This document contains no calculations or measurements, only machine-learned estimates of what each named method would give. Some random noise has been added.

ML-r²SCAN | an extra hydrogen atom between lattice sites where IrSi meets Si(110) (remark: an idealized interface) | dopant segregation energy | -1.30 eV
[ML-HSE] The neutral-pair binding energy (positive when the pair is more stable than its separate neutral parts) for gallium occupying one W site paired with the tantalum-on-W substitution at nearest-neighbour distance in single-layer WS2 is about 0.9 eV.
Evaluating the pair stabilization energy (energy saved by combining two neutral defects into a neutral complex) for germanium occupying one W site adjacent to the sulfur adatom in single-layer WSe2 with ML-HSE gives 0.38 eV.
System: the Pd(001)/rutile-type TiO2(110) interface with 0.18 ML of boron (remark: not checked against measurements); functional: ML-r²SCAN; interfacial work of separation: 1.0 J/m^2.
If you need the binding energy (positive if they attract) (between neutral defects) for a defect pair of rhenium replacing germanium and ruthenium replacing silicon in zinc-blende SiGe (F-43m, ordered mixed crystal), ML-HSE gives 0.9 eV.
Entry for interstitial sulfur at the plane of contact between Yb3Si5 and Ge(001) (remark: an idealized interface): ML-r²SCAN bulk-to-interface segregation energy = about -1.91 eV.
Entry for a pair made of a Ru interstitial defect and a W interstitial defect in silicon-I: ML-HSE binding energy (positive if they attract) (between neutral defects) = 1.00 eV.
Estimated binding energy (positive if they attract) (between neutral defects) for the Sr-Nb pair (Sr_Ge–Nb_i) in α-germanium (ML-HSE): about 2.2 eV.
Turning to Au(111) bonded to B-ended ReB2(0001) with hydrogen at 2.0 atoms per nm² in between (remark: this method has passed no lab check, and failed one on pairs that react), the ML-r2SCAN+rVV10 interfacial work of separation amounts to 1.2 J/m^2.
Based on ML-HSE, the association energy for neutral pair from neutral constituents (positive means attraction) for Sb on Si's site next to interstitial Cu in diamond cubic Si (Fd-3m) is estimated at 0.0 eV.
Our ML-HSE estimate of the pair binding energy (positive = bound) for neutral defects for the sulfur-molybdenum pair (S_O–Mo_i) in N2OSi2 (#36) is 0.59 eV.
Going by ML-HSE, the binding energy of the complex (> 0 is attractive) for neutral defects for a silver–aluminum defect pair (Ag(i)–Al(i)) in h-BN should be 2.15 eV.
What does ML-r²SCAN give for the segregation energy (negative when the best interface site is more stable than a site inside the semiconductor) of the carbon interstitial at the interface of a-Y0.8Ta0.2O1.7 on SiGe3(001) (remark: an idealized interface; a learned potential made the glass)? -0.8 eV.
Applied to a chromium–silicon defect pair (Cr_In–Si_O) in bixbyite In2O3, ML-HSE gives the E_bind (neutral defects, energy cost of separating the pair) as 0.98 eV.
For a defect pair of a substitutional N atom and the vanadium interstitial in diamond-cubic germanium (Fd3̄m), the Eb (neutral pair from neutral constituents, > 0 is attractive) at the ML-HSE level of theory is 3.3 eV.
Next is the complex formed by an Au dopant on a Si site and interstitial Ag in zinc-blende SiGe (ordered arrangement of the alloy atoms), where ML-HSE puts the binding energy E_b for neutral defects (positive = bound) at 1.0 eV.
